1. GaPd10SeS in P4/mmm: ML-r2SCAN Drude plasma frequency 2.84 eV
2. InW4O4 in R-3m: ML-r2SCAN Drude plasma frequency 2.57 eV
3. AlB2-type ytterbium disilicide: ML-r²SCAN, from the Fermi surface directionally averaged Drude plasma energy 4.16 eV
4. HfMnCrGa2AgRh4 in P4/mmm: ML-r2SCAN Drude plasma frequency 2.77 eV
5. Y2Cr2Ni15 in C2221: ML-r2SCAN Drude plasma frequency 2.21 eV
6. Ba2RhAu3Sb4 in P-4m2: ML-r²SCAN+rVV10 Drude plasma frequency 3.88 eV
7. Ti2NbSnN in P6_3mc: ML-r2SCAN Drude plasma frequency 3.42 eV
8. TiNi3 in Pm-3m: ML-r2SCAN Drude plasma frequency 2.49 eV
9. Ca5Rh2In in I4/mcm: ML-r2SCAN Drude plasma frequency 2.44 eV
10. Cl6Ni2N in Fm-3m: ML-r2SCAN Drude plasma frequency 1.64 eV
11. Sr3PtGa2 in Pnma: ML-r2SCAN Drude plasma frequency 2.02 eV
12. MnIn2 in C2/m: ML-r2SCAN Drude plasma frequency 3.88 eV